Values estimated by a neural network for real and hypothetical materials (not simulated directly).

Al0.5625Ga0.4375As/In0.125Al0.3125Ga0.5625As0.5625P0.4375 on GaAs(001) by ML-HSE06 with spin–orbit coupling (remark: this method failed a lab check) → barrier height for electrons going from Al0.5625Ga0.4375As to In0.125Al0.3125Ga0.5625As0.5625P0.4375 -0.03 eV
junction between InGaP (12.5% In) and gallium phosphide, coherently strained to (001)-oriented GaAs0.1875P0.8125 by ML-HSE06 with spin–orbit coupling (remark: this method failed a lab check) → barrier height for electrons going from In0.125Ga0.875P to GaP -0.05 eV
Al0.625Ga0.375As/Al0.75Ga0.25As on GaAs(001) by ML-HSE06 with spin–orbit coupling (remark: this method failed a lab check) → barrier height for electrons going from Al0.625Ga0.375As to Al0.75Ga0.25As -0.07 eV
GaAs/ZnS0.375Se0.625 on GaAs(001) by ML-HSE06 with spin–orbit coupling (remark: this method failed a lab check) → barrier height for electrons going from GaAs to ZnS0.375Se0.625 0.14 eV
junction between aluminum arsenide and CdMgS (50% Cd), coherently strained to (110)-oriented GaAs by ML-HSE06 with spin–orbit coupling (remark: this method failed a lab check) → barrier height for electrons going from AlAs to Cd0.5Mg0.5S -0.42 eV
junction between GaAsP (81.25% P) and AlGaAs (93.75% Al), coherently strained to (001)-oriented InP by ML-HSE06 with spin–orbit coupling (remark: this method failed a lab check) → barrier height for electrons going from GaAs0.1875P0.8125 to Al0.9375Ga0.0625As 0.23 eV
junction between AlGaAs (18.75% Al) and Al0.1875Ga0.8125As0.75P0.25, coherently strained to (110)-oriented In0.125Ga0.875P by ML-HSE06 with spin–orbit coupling (remark: this method failed a lab check) → barrier height for electrons going from Al0.1875Ga0.8125As to Al0.1875Ga0.8125As0.75P0.25 0.05 eV
junction between silicon and Zn0.0625Cd0.5625Mg0.375Se, coherently strained to (110)-oriented Ge by ML-HSE06 with spin–orbit coupling (remark: this method failed a lab check) → barrier height for electrons going from Si to Zn0.0625Cd0.5625Mg0.375Se 0.06 eV
junction between AlAsSb (31.25% Sb) and InAsP (75% P), coherently strained to (001)-oriented Al0.1875Ga0.8125P by ML-HSE06 with spin–orbit coupling (remark: this method failed a lab check) → barrier height for electrons going from AlAs0.6875Sb0.3125 to InAs0.25P0.75 -0.04 eV
junction between ZnS0.25Se0.5625Te0.1875 and InGaP (18.75% In), coherently strained to (110)-oriented GaAs by ML-HSE06 with spin–orbit coupling (remark: this method failed a lab check) → barrier height for electrons going from ZnS0.25Se0.5625Te0.1875 to In0.1875Ga0.8125P 0.10 eV
Al0.875Ga0.125As0.5Sb0.5/Ge on GaAs0.6875P0.3125(110) by ML-HSE06 with spin–orbit coupling (remark: this method failed a lab check) → barrier height for electrons going from Al0.875Ga0.125As0.5Sb0.5 to Ge 0.30 eV
junction between InAlAs (12.5% In) and In0.125Al0.3125Ga0.5625As0.5625Sb0.4375, coherently strained to (001)-oriented GaAs by ML-HSE06 with spin–orbit coupling (remark: this method failed a lab check) → barrier height for electrons going from In0.125Al0.875As to In0.125Al0.3125Ga0.5625As0.5625Sb0.4375 0.13 eV
junction between ZnCdS (37.5% Zn) and CdMgS (6.25% Cd), coherently strained to (001)-oriented InP by ML-HSE06 with spin–orbit coupling (remark: this method failed a lab check) → barrier height for electrons going from Zn0.375Cd0.625S to Cd0.0625Mg0.9375S 1.02 eV
junction between InAlP (37.5% In) and In0.0625Al0.875Ga0.0625P, coherently strained to (001)-oriented GaAs by ML-HSE06 with spin–orbit coupling (remark: this method failed a lab check) → barrier height for electrons going from In0.375Al0.625P to In0.0625Al0.875Ga0.0625P -0.25 eV
In0.5Al0.5As0.8125P0.1875/In0.25Al0.75As on CdS(001) by ML-HSE06 with spin–orbit coupling (remark: this method failed a lab check) → barrier height for electrons going from In0.5Al0.5As0.8125P0.1875 to In0.25Al0.75As 0.21 eV
junction between HgZnS (56.25% Hg) and AlGaAs (68.75% Al), coherently strained to (110)-oriented Si by ML-HSE06 with spin–orbit coupling (remark: this method failed a lab check) → barrier height for electrons going from Hg0.5625Zn0.4375S to Al0.6875Ga0.3125As 0.91 eV
junction between ZnCdTe (6.25% Zn) and Hg0.6875Cd0.125Mg0.1875S0.0625Te0.9375, coherently strained to (001)-oriented CdTe by ML-HSE06 with spin–orbit coupling (remark: this method failed a lab check) → barrier height for electrons going from Zn0.0625Cd0.9375Te to Hg0.6875Cd0.125Mg0.1875S0.0625Te0.9375 -0.72 eV
Si0.4375Ge0.5625/Ge0.90625Sn0.09375 on Si0.25Ge0.75(110) by ML-HSE06 with spin–orbit coupling (remark: this method failed a lab check) → barrier height for electrons going from Si0.4375Ge0.5625 to Ge0.90625Sn0.09375 -0.10 eV
junction between AlAsP (6.25% P) and AlGaAs (81.25% Al), coherently strained to (001)-oriented AlAs0.3125P0.6875 by ML-HSE06 with spin–orbit coupling (remark: this method failed a lab check) → barrier height for electrons going from AlAs0.9375P0.0625 to Al0.8125Ga0.1875As 0.11 eV
InAs/Al0.375Ga0.625Sb on AlSb(001) by ML-HSE06 with spin–orbit coupling (remark: this method failed a lab check) → barrier height for electrons going from InAs to Al0.375Ga0.625Sb 1.18 eV
junction between In0.1875Ga0.8125As0.1875P0.8125 and In0.5625Al0.4375As0.9375P0.0625, coherently strained to (001)-oriented GaAs by ML-HSE06 with spin–orbit coupling (remark: this method failed a lab check) → barrier height for electrons going from In0.1875Ga0.8125As0.1875P0.8125 to In0.5625Al0.4375As0.9375P0.0625 -0.19 eV
GaAs0.6875P0.3125/In0.375Al0.625P on Ge(110) by ML-HSE06 with spin–orbit coupling (remark: this method failed a lab check) → barrier height for electrons going from GaAs0.6875P0.3125 to In0.375Al0.625P -0.02 eV
junction between MgZnO (6.25% Mg) and zinc oxide, coherently strained to (0001)-oriented GaN by ML-HSE06 with spin–orbit coupling (remark: this method failed a lab check) → barrier height for electrons going from Mg0.0625Zn0.9375O to ZnO -0.10 eV
junction between InAsSb (6.25% Sb) and In0.625Al0.375As0.75Sb0.25, coherently strained to (001)-oriented InAs by ML-HSE06 with spin–orbit coupling (remark: this method failed a lab check) → barrier height for electrons going from InAs0.9375Sb0.0625 to In0.625Al0.375As0.75Sb0.25 0.54 eV
junction between In0.3125Ga0.6875As0.75Sb0.25 and AlGaAs (43.75% Al), coherently strained to (001)-oriented InAs0.875P0.125 by ML-HSE06 with spin–orbit coupling (remark: this method failed a lab check) → barrier height for electrons going from In0.3125Ga0.6875As0.75Sb0.25 to Al0.4375Ga0.5625As 0.47 eV
junction between SiGe (78.125% Ge) and InGaP (31.25% In), coherently strained to (001)-oriented Al0.1875Ga0.8125P by ML-HSE06 with spin–orbit coupling (remark: this method failed a lab check) → barrier height for electrons going from Si0.21875Ge0.78125 to In0.3125Ga0.6875P 0.23 eV
junction between InAlSb (18.75% In) and InPSb (50% Sb), coherently strained to (110)-oriented GaSb by ML-HSE06 with spin–orbit coupling (remark: this method failed a lab check) → barrier height for electrons going from In0.1875Al0.8125Sb to InP0.5Sb0.5 -0.80 eV
junction between GeSn (12.5% Sn) and AlGaAs (81.25% Al), coherently strained to (001)-oriented GaAs by ML-HSE06 with spin–orbit coupling (remark: this method failed a lab check) → barrier height for electrons going from Ge0.875Sn0.125 to Al0.8125Ga0.1875As 0.20 eV
AlAs0.625P0.375/Si0.96875Sn0.03125 on AlAs0.3125P0.6875(001) by ML-HSE06 with spin–orbit coupling (remark: this method failed a lab check) → barrier height for electrons going from AlAs0.625P0.375 to Si0.96875Sn0.03125 -0.19 eV
junction between cadmium sulfide and ZnMgSe (62.5% Zn), coherently strained to (001)-oriented ZnS0.25Te0.75 by ML-HSE06 with spin–orbit coupling (remark: this method failed a lab check) → barrier height for electrons going from CdS to Zn0.625Mg0.375Se 0.82 eV
In0.5625Ga0.4375As/Zn0.5Hg0.5S on InP(001) by ML-HSE06 with spin–orbit coupling (remark: this method failed a lab check) → barrier height for electrons going from In0.5625Ga0.4375As to Zn0.5Hg0.5S -0.10 eV
In0.1875Al0.3125Ga0.5P/AlAs on GaAs(110) by ML-HSE06 with spin–orbit coupling (remark: this method failed a lab check) → barrier height for electrons going from In0.1875Al0.3125Ga0.5P to AlAs -0.09 eV